These calculated values have been blurred a little, so none is exact

approximate HSE06 predicts that Ca on Ga's site next to Fe on Ga's site in β-Ga2O3 has an energy released by the reaction Ca_Ga(0) + Fe_Ga(0) → Ca_Ga–Fe_Ga(0) of 0.35 eV.
approximate HSE06 predicts that Ca on Al's site next to Ge on Al's site in alpha-Al2O3 (R-3c) (remark: some electrons of Ca_Al–Ge_Al(-3) may be the host's own) has a binding energy (positive if they attract) (Ca_Al(-1) + Ge_Al(-2) → Ca_Al–Ge_Al(-3)) of -0.56 eV.
approximate HSE06 gives aluminum on the lanthanum site paired with a hydrogen atom at an interstitial site in hexagonal La2O3 a pair binding energy (Al_La(0) + H_i(+1) → Al_La–H_i(+1)) of 0.95 eV.
approximate HSE06 predicts that a complex of a Sc_Al substitution and a Sc_Al substitution in wurtzite AlN (P63mc) has a binding energy for E_F pinned at the conduction band's bottom of 0.48 eV.
approximate HSE06 predicts that Na occupying one Zn site as a nearest neighbour of a single Na atom replacing Zn in zincite (ZnO) (remark: a level of Na_Zn may be missing) has a charge-conserving binding energy for Na_Zn(-1) + Na_Zn(-1) + h⁺ → Na_Zn–Na_Zn(-1) of 0.57 eV.
approximate HSE06 predicts that Cl on the Se site next to N in place of one Se atom in 2H-WSe2 has a binding energy (Fermi level at the conduction band's bottom) of 0.73 eV.
approximate HSE06 predicts that one H atom in an interstitial position adjacent to a vacancy left by a missing Sn atom in litharge-type SnO has a binding energy for E_F pinned at the conduction band's bottom of 1.38 eV.
approximate HSE06 predicts that Au on Si's site next to Ga on Si's site in diamond cubic Si (Fd-3m) has a binding energy (positive if they attract) (Au_Si(-1) + Ga_Si(-1) → Au_Si–Ga_Si(-2)) of -0.08 eV.
approximate HSE06 gives the B_Si-Cl_C pair in 4H-SiC a neutral complex dissociation energy of 4.22 eV.
approximate HSE06 predicts that the V_O defect and the Nb-on-Ti substitution on neighbouring sites in anatase TiO2 (I41/amd) has a neutral complex dissociation energy of -0.78 eV.
approximate HSE06 gives O substituting for C and a single O atom replacing C side by side in diamond a stabilization energy of the pair in O_C(-1) + O_C(0) → O_C–O_C(-1) of 4.98 eV.
approximate HSE06 predicts that the nearest-neighbour pair of a vacancy left by a missing O atom and Zr occupying one Y site in cubic Y2O3 (Ia-3) has a binding energy of the pair in charge state -2 of 0.2 eV.